These calculated values have been blurred a little, so none is exact.

The value we adopt for the approximate r2SCAN+rVV10 with HSE06 band edges conduction band step from HfS$_{2}$ to CaFI of monolayer CaFI stacked on monolayer HfS$_{2}$ is 3.25 eV.
We consider Im-3m Cs(110) on Pm-3m LaAlO3(110) (remark: this method failed a lab check: work of separation), for which the approximate r2SCAN+rVV10 separation work is 0.51 J m-2.
Method: approximate r2SCAN; property: solute-vacancy binding energy (positive = attractive); structure: the Pt–vacancy pair moving on the Ru sublattice in hcp Ru; value: 0.27 eV.
In the approximate r2SCAN description of the Sn–vacancy pair moving on the Ir sublattice in fcc Ir, the solute-vacancy binding energy (positive = attractive) is 0.45 eV.
At the approximate r2SCAN level, the Gibbs free energy of grain boundary segregation for Zr-doped W at 650 K is -1.04 eV.
For the energy of the highest saddle point for an impurity jump of Zr migration by the vacancy mechanism in GaAs (F-43m, zinc-blende, on Ga's site, paired with a vacancy of Ga, charge -2), approximate HSE06 yields about 0.2 eV.
The approximate r2SCAN result for the E(solute at interface) − E(solute in bulk GaAs) of Al in place of Ga or In at the interface of In0.5Ga0.5P on GaAs(001) (1.56×10¹⁴ per cm²) is about -0.18 eV.
What does approximate HSE06 + SOC give for the valence band step from In$_{0.5625}$Al$_{0.4375}$As to GaAs$_{0.1875}$Sb$_{0.8125}$ of GaAs$_{0.1875}$Sb$_{0.8125}$/In$_{0.5625}$Al$_{0.4375}$As, pseudomorphic on InP(001)? about 0.52 eV.
Approximate r2SCAN | the Ta–vacancy pair moving on the W sublattice in bcc W | solute-vacancy binding energy (positive = attractive) | about -0.03 eV
For a system consisting of Sb substituting for Ge in the film of an amorphous Ti$_{0.33}$(Si,Ge)0.67 contact on Si$_{0.5}$Ge$_{0.5}$ (site 7, 4 Ti and 2 Ge neighbors, sample 1), the approximate r2SCAN (VASP, relaxed) segregation energy relative to the bulk is -1.29 eV.
In this work, the valence band step from Ta$_{3}$N$_{5}$ to MoSe$_{2}$ for MoSe$_{2}$(0001) [P6$_{3}$/mmc] on a Ta$_{3}$N$_{5}$(110) [Cmcm] substrate at the approximate r2SCAN+rVV10 with HSE06 band edges level is 0.22 eV.
Here the (+3/+5) thermodynamic transition level above the valence band edge for N on O's site next to Ti on In's site in bixbyite In2O3 (Ia-3) (remark: N_O–Ti_In(+5) may not be converged) is given by approximate r2SCAN as -0.34 eV.
For Cu$_{6}$Sn$_{5}$(001) [C2/c] on top of AlSb(110) [F$\bar{4}$3m] (remark: this method failed a lab check: work of separation), the separation work at the approximate r2SCAN+rVV10 level of theory is 0.77 J m-2.
